amorphous SiO2/HfO2 with an oxide layer of 75% Ta and 25% Tb
functional: ML-r2SCAN meta-GGA
remark: a learned potential made the glass; this method failed a lab check; the HfO2 is largely crystalline
ΔVT: -0.156 V

amorphous SiO₂/HfO₂ with a mixed-oxide dipole layer (75% Rb, 25% Eu)
functional: ML-r2SCAN meta-GGA
remark: a learned potential made the glass; this method failed a lab check; the HfO2 is largely crystalline
ΔVT: -1.808 V

amorphous SiO₂/HfO₂ with a mixed-oxide dipole layer (75% Ta, 25% In)
functional: ML-r2SCAN meta-GGA
remark: a learned potential made the glass; this method failed a lab check; the HfO2 is largely crystalline
ΔVT: -0.159 V

amorphous SiO2/HfO2 with an oxide layer of 75% Nb and 25% B
functional: ML-r2SCAN meta-GGA
remark: a learned potential made the glass; this method failed a lab check; the HfO2 is largely crystalline
ΔVT: -0.222 V

amorphous SiO2/HfO2 with an oxide layer of 75% Dy and 25% Sr
functional: ML-r2SCAN meta-GGA
remark: a learned potential made the glass; this method failed a lab check; the HfO2 is largely crystalline
ΔVT: -0.622 V

amorphous SiO₂/HfO₂ with a mixed-oxide dipole layer (75% Gd, 25% W)
functional: ML-r2SCAN meta-GGA
remark: a learned potential made the glass; this method failed a lab check; the HfO2 is largely crystalline
ΔVT: -0.310 V

amorphous SiO₂/HfO₂ with a mixed-oxide dipole layer (75% W, 25% Sc)
functional: ML-r2SCAN meta-GGA
remark: a learned potential made the glass; this method failed a lab check; the HfO2 is largely crystalline
ΔVT: -0.156 V

amorphous SiO₂/HfO₂ with a mixed-oxide dipole layer (50% Ca, 50% Li)
functional: ML-r2SCAN meta-GGA
remark: a learned potential made the glass; this method failed a lab check; the HfO2 is largely crystalline
ΔVT: -0.865 V

amorphous SiO₂/HfO₂ with a mixed-oxide dipole layer (75% Eu, 25% Cs)
functional: ML-r2SCAN meta-GGA
remark: a learned potential made the glass; this method failed a lab check; the HfO2 is largely crystalline
ΔVT: -0.820 V

amorphous SiO2/HfO2 with an oxide layer of 75% Ag and 25% Sr
functional: ML-r2SCAN meta-GGA
remark: a learned potential made the glass; this method failed a lab check; the HfO2 is largely crystalline
ΔVT: -1.058 V

amorphous SiO₂/HfO₂ with a mixed-oxide dipole layer (75% Sn, 25% Nd)
functional: ML-r2SCAN meta-GGA
remark: a learned potential made the glass; this method failed a lab check; the HfO2 is largely crystalline
ΔVT: -0.168 V

amorphous SiO2/HfO2 with an oxide layer of 50% Ce and 50% Ga
functional: ML-r2SCAN meta-GGA
remark: a learned potential made the glass; this method failed a lab check; the HfO2 is largely crystalline
ΔVT: -0.279 V

amorphous SiO2/HfO2 with an oxide layer of 50% Dy and 50% Gd
functional: ML-r2SCAN meta-GGA
remark: a learned potential made the glass; this method failed a lab check; the HfO2 is largely crystalline
ΔVT: -0.416 V

amorphous SiO₂/HfO₂ with a mixed-oxide dipole layer (75% Sm, 25% Ga)
functional: ML-r2SCAN meta-GGA
remark: a learned potential made the glass; this method failed a lab check; the HfO2 is largely crystalline
ΔVT: -0.390 V

amorphous SiO₂/HfO₂ with a mixed-oxide dipole layer (75% Te, 25% W)
functional: ML-r2SCAN meta-GGA
remark: a learned potential made the glass; this method failed a lab check; the HfO2 is largely crystalline
ΔVT: -0.840 V

amorphous SiO₂/HfO₂ with a mixed-oxide dipole layer (75% Y, 25% Dy)
functional: ML-r2SCAN meta-GGA
remark: a learned potential made the glass; this method failed a lab check; the HfO2 is largely crystalline
ΔVT: -0.390 V

amorphous SiO₂/HfO₂ with a mixed-oxide dipole layer (75% Ca, 25% Ti)
functional: ML-r2SCAN meta-GGA
remark: a learned potential made the glass; this method failed a lab check; the HfO2 is largely crystalline
ΔVT: -0.660 V

amorphous SiO₂/HfO₂ with a mixed-oxide dipole layer (75% Yb, 25% Ba)
functional: ML-r2SCAN meta-GGA
remark: a learned potential made the glass; this method failed a lab check; the HfO2 is largely crystalline
ΔVT: -0.629 V

amorphous SiO₂/HfO₂ with a mixed-oxide dipole layer (50% Lu, 50% P)
functional: ML-r2SCAN meta-GGA
remark: a learned potential made the glass; this method failed a lab check; the HfO2 is largely crystalline
ΔVT: -0.267 V

amorphous SiO₂/HfO₂ with a mixed-oxide dipole layer (75% V, 25% Mg)
functional: ML-r2SCAN meta-GGA
remark: a learned potential made the glass; this method failed a lab check; the HfO2 is largely crystalline
ΔVT: -0.198 V

amorphous SiO₂/HfO₂ with a mixed-oxide dipole layer (75% Pm, 25% Mg)
functional: ML-r2SCAN meta-GGA
remark: a learned potential made the glass; this method failed a lab check; the HfO2 is largely crystalline
ΔVT: -0.521 V

amorphous SiO2/HfO2 with an oxide layer of 50% Pb and 50% Sn
functional: ML-r2SCAN meta-GGA
remark: a learned potential made the glass; this method failed a lab check; the HfO2 is largely crystalline
ΔVT: -0.517 V

amorphous SiO₂/HfO₂ with a mixed-oxide dipole layer (75% Ga, 25% B)
functional: ML-r2SCAN meta-GGA
remark: a learned potential made the glass; this method failed a lab check; the HfO2 is largely crystalline
ΔVT: 0.097 V

amorphous SiO₂/HfO₂ with a mixed-oxide dipole layer (75% Zr, 25% Dy)
functional: ML-r2SCAN meta-GGA
remark: a learned potential made the glass; this method failed a lab check; the HfO2 is largely crystalline
ΔVT: -0.156 V